A fitted model's guesses for materials that may not exist

At the ML-r2SCAN+rVV10 with HSE06 band edges level, Im-3m Nb(100) on Pnma Sb2Se3(100) (remark: this method failed a lab check) shows an electron barrier of 0.60 eV. At the ML-HSE06 level, Li on Mg's site in Mg3N2 in Ia-3 (remark: further charges may be stable) shows a transition level above valence band (0/-1) of 0.66 eV. At the ML-r2SCAN+rVV10 with HSE06 band edges level, the interface between Bi(0001) and CaF2(111) shows an electron barrier of 3.98 eV. According to ML-r2SCAN+rVV10 with HSE06 band edges, N on S's site in As2S3 in P21/c (remark: further charges may be stable) has a transition level above valence band (0/-1) of 0.82 eV.